Approximate values from a learned model for materials that may not exist (not calculations)

Calculations on trigonal La2Ni4GaP (space group No. 164) with ML-r2SCAN meta-GGA yield a bulk modulus of 106 GPa.